{"formula": "cubic PtSn₂ (110) on tetragonal ZnGeP₂ (110)", "xc": "ML-r2SCAN+rVV10", "remark": "this method failed a lab check", "interface separation energy [J/m^2]": 1.06}
{"formula": "fcc Cu (111) on tetragonal MnO₂ (101)", "xc": "ML-r2SCAN+rVV10", "remark": "this method failed a lab check", "interface separation energy [J/m^2]": 2.21}